Surrogate-model predictions

* rutile GeO2 (P42/mnm), N on O's site next to interstitial Na: ML-estimated HSE pairing energy for N$_{\mathrm{O}}^{-1}$ + Na$_{\mathrm{i}}^{+1}$ ⇌ (N$_{\mathrm{O}}$-Na$_{\mathrm{i}}$)$^{0}$ (positive = bound) 0.64 eV
* α-Al2O3 (R-3c), Be on Al's site next to C on O's site: ML-estimated HSE pairing energy for Be$_{\mathrm{Al}}^{-1}$ + C$_{\mathrm{O}}^{-2}$ ⇌ (Be$_{\mathrm{Al}}$-C$_{\mathrm{O}}$)$^{-3}$ (positive = bound) -0.69 eV
* BeO (beryllium monoxide) (P6$_{3}$mc, no. 186), As hopping between interstitial positions, wurtzite, singly positive: surrogate r²SCAN migration barrier 1.18 eV
* Si (elemental silicon), Pd$_{\mathrm{Si}}$–Pd$_{\mathrm{Si}}$ pair: ML-HSE pairing energy for Pd$_{\mathrm{Si}}^{0}$ + Pd$_{\mathrm{Si}}^{+1}$ ⇌ (Pd$_{\mathrm{Si}}$-Pd$_{\mathrm{Si}}$)$^{+1}$ (positive = bound) 1.19 eV
* β-trisilicon tetranitride, C$_{\mathrm{N}}$–Na$_{\mathrm{Si}}$ pair: ML-HSE (remark: shallow levels aren't counted) (-3/-4) defect level above the top of the valence band 4.33 eV
* SiC (carborundum) (F$\bar{4}$3m, no. 216), V$_{\mathrm{Si}}$-mediated La$_{\mathrm{Si}}$ diffusion, 3C, doubly negative: ML-predicted r²SCAN migration barrier 3.97 eV
* AlAs (aluminium arsenide), S$_{\mathrm{As}}$–C$_{\mathrm{i}}$ pair: surrogate HSE pairing energy for S$_{\mathrm{As}}^{+1}$ + C$_{\mathrm{i}}^{0}$ ⇌ (S$_{\mathrm{As}}$-C$_{\mathrm{i}}$)$^{+1}$ (positive = bound) 0.47 eV
* CuAu-I ordered InGaAs2 (P-4m2), Hf on In's site next to interstitial In, an ordered alloy: ML-estimated HSE pairing energy for Hf$_{\mathrm{In}}^{+1}$ + In$_{\mathrm{i}}^{+1}$ + 2 e⁻ ⇌ (Hf$_{\mathrm{In}}$-In$_{\mathrm{i}}$)$^{0}$ (positive = bound) 0.23 eV
* rutile tin(IV) oxide (P4$_{2}$/mnm, no. 136), Li$_{\mathrm{Sn}}$–O$_{\mathrm{i}}$ pair: surrogate HSE pairing energy for Li$_{\mathrm{Sn}}^{0}$ + O$_{\mathrm{i}}^{+1}$ ⇌ (Li$_{\mathrm{Sn}}$-O$_{\mathrm{i}}$)$^{+1}$ (positive = bound) 2.7 eV
* GaN (P63mc), Fe migration by the interstitial mechanism, wurtzite, charge +3: surrogate r²SCAN migration barrier 1.51 eV
* baddeleyite (zirconium(IV) oxide), Cl$_{\mathrm{O}}$–Co$_{\mathrm{i}}$ pair: ML-estimated HSE pairing energy for Cl$_{\mathrm{O}}^{+1}$ + Co$_{\mathrm{i}}^{+3}$ ⇌ (Cl$_{\mathrm{O}}$-Co$_{\mathrm{i}}$)$^{+4}$ (positive = bound) -0.31 eV
* ZnSe (zinc monoselenide), Ge$_{\mathrm{Zn}}$–Co$_{\mathrm{i}}$ pair: ML-HSE pairing energy for Ge$_{\mathrm{Zn}}^{0}$ + Co$_{\mathrm{i}}^{+1}$ ⇌ (Ge$_{\mathrm{Zn}}$-Co$_{\mathrm{i}}$)$^{+1}$ (positive = bound) 0.39 eV
* AlN (aluminium nitride), V$_{\mathrm{Al}}$-mediated Hf$_{\mathrm{Al}}$ diffusion, doubly negative: ML-estimated r²SCAN migration barrier 2.81 eV
* o-hafnium(IV) oxide (Pca2$_{1}$, no. 29), W$_{\mathrm{Hf}}$–H$_{\mathrm{i}}$ pair: ML-HSE (remark: shallow levels aren't counted) (0/-1) defect level above the top of the valence band 4.15 eV
* cubic scandium sesquioxide, S$_{\mathrm{O}}$–N$_{\mathrm{i}}$ pair: estimated HSE (remark: shallow levels aren't counted) (+6/+5) defect level below the bottom of the conduction band 5.25 eV
* GaSb (gallium(III) antimonide), Mo$_{\mathrm{Ga}}$–Na$_{\mathrm{i}}$ pair: ML-predicted HSE pairing energy for neutral pair from neutral constituents (positive = bound) 0.56 eV
* tetragonal strontium titanium trioxide, La$_{\mathrm{Sr}}$–Ta$_{\mathrm{Sr}}$ pair: surrogate HSE pairing energy for La$_{\mathrm{Sr}}^{+1}$ + Ta$_{\mathrm{Sr}}^{+1}$ ⇌ (La$_{\mathrm{Sr}}$-Ta$_{\mathrm{Sr}}$)$^{+2}$ (positive = bound) -0.1 eV
* zinc-blende GaP (F-43m), Nb on Ga's site next to a vacancy of Ga: estimated HSE (remark: shallow levels aren't counted) (0/-1) defect level above the top of the valence band 0.55 eV
* α-quartz silicon(IV) oxide, F$_{\mathrm{i}}$–O$_{\mathrm{i}}$ pair: estimated HSE (remark: shallow levels aren't counted) (-1/-3) defect level below the bottom of the conduction band 2.48 eV
* C (carbon) (Fd$\bar{3}$m, no. 227), V$_{\mathrm{C}}$-mediated K$_{\mathrm{C}}$ diffusion, diamond-cubic, singly positive: ML-predicted r²SCAN migration barrier 8.14 eV
* TiO2 (P42/mnm), Bi migration by the interstitial mechanism, rutile, charge +5: ML-predicted HSE migration barrier 1.77 eV
* bixbyite diindium trioxide, N$_{\mathrm{O}}$–C$_{\mathrm{i}}$ pair: estimated HSE pairing energy for neutral pair from neutral constituents (positive = bound) 2.64 eV
* InP (indium monophosphide), substitutional Al impurity at the In site complexed with a vanadium interstitial: surrogate HSE pairing energy for E$_{F}$ at midgap (positive = bound) 0.16 eV
* zinc-blende ZnS (F-43m), Li on Zn's site next to interstitial F: ML-HSE pairing energy for Li$_{\mathrm{Zn}}^{-1}$ + F$_{\mathrm{i}}^{+1}$ ⇌ (Li$_{\mathrm{Zn}}$-F$_{\mathrm{i}}$)$^{0}$ (positive = bound) 1.04 eV